Estimated by a model fitted to DFT

compound & theory & remark & work of separation [J/m²] \\
\hline
W(110) coating on rock salt-structured VC(110) & ML-estimated r2SCAN+rVV10 & this method has passed no lab check, and failed one on pairs that react & 5.71 \\
orthorhombic Y$_4$C$_5$(110) deposited on trigonal CaMg$_2$As$_2$(0001) & ML-estimated r2SCAN+rVV10 & this method failed a lab check: work of separation & 1.12 \\
rhombohedral Zr$_3$O(10$\bar{1}$1) deposited on hexagonal Zr$_2$InN(10$\bar{1}$0) & ML-estimated r2SCAN+rVV10 & - & 1.89 \\
Fm-3m Ca(110) on Fm-3m ZrN(100) & ML-estimated r2SCAN+rVV10 & - & 1.11 \\
cubic MgCu$_2$(100) deposited on trigonal CdAs$_2$O$_6$(10$\bar{1}$0) & ML-estimated r2SCAN+rVV10 & this method failed a lab check: work of separation & 3.59 \\
TaN(11$\bar{2}$0) [P$\bar{6}$2m] deposited on tetragonal Ta$_2$B(001) & ML-estimated r2SCAN+rVV10 & - & 4.84 \\
cubic NbRuSb(110) deposited on cubic KCl(100) & ML-estimated r2SCAN+rVV10 & - & 0.52 \\
orthorhombic SrSn(001) deposited on cubic Pd(111) & ML-estimated r2SCAN+rVV10 & - & 2.59 \\
rhombohedral YOF(01$\bar{1}$2) deposited on trigonal La$_2$O$_3$(0001) & ML-estimated r2SCAN+rVV10 & - & 1.96 \\
rhombohedral PdCoO$_2$(01$\bar{1}$2) deposited on monoclinic BaBiO$_3$(111) & ML-estimated r2SCAN+rVV10 & this method failed a lab check: work of separation & 1.41 \\
orthorhombic HfGe$_2$(001) deposited on orthorhombic HfSi(110) & ML-estimated r2SCAN+rVV10 & - & 2.28 \\
hexagonal CoSn(10$\bar{1}$0) deposited on cubic NdB$_6$(111) & ML-estimated r2SCAN+rVV10 & - & 2.08 \\